Estimated by a model fitted to DFT

germanium, +1 state of F interstitial
functional: ML-HSE06
long-range migration barrier: 1.71 eV

HfO2 [Pca21], first-neighbour pair formed by a single W atom replacing Hf and a single Na atom replacing Hf
functional: estimated HSE06
remark: shallow levels aren't counted
ε(-4/-6) referenced to the valence band edge: 5.6 eV

HfZrO4 [Pc], vacancy of Hf next to interstitial Na, an ordered alloy
functional: ML-HSE06
binding energy (Fermi level at the host's own trapped hole's level): 1.73 eV

CaF2 [Fm-3m], Br_i in charge state -1, fluorite-type
functional: surrogate r2SCAN
migration barrier: 0.88 eV

rutile TiO2, complex of phosphorus on the oxygen site and an extra, interstitial iron atom
functional: estimated HSE06
remark: shallow levels aren't counted
+7/+6 level relative to the VBM: 1.81 eV

alpha-Al2O3, In-on-Al substitution and Ga occupying one Al site side by side
functional: ML-predicted HSE06
fixed-charge binding energy (q = 0): 0 eV

silicon, As on Si's site next to interstitial Li
functional: ML-estimated HSE06
binding energy of the neutral pair: 0.04 eV

A-La2O3, silver replacing a lanthanum atom paired with an extra, interstitial sodium atom
functional: ML-estimated HSE06
binding energy for all-neutral constituents: 4.71 eV